Crystal, Space group, Method, Remark, Result
interface between silver (001) and ZrO2-terminated barium zirconate (001) (cubic perovskite structure), -, ML-r2SCAN+rVV10, this method failed a lab check, interfacial cleavage energy 0.88 J/m^2
In2GaSiSn2N9, P1, ML-r2SCAN, -, modulus of rigidity (G) 81 GPa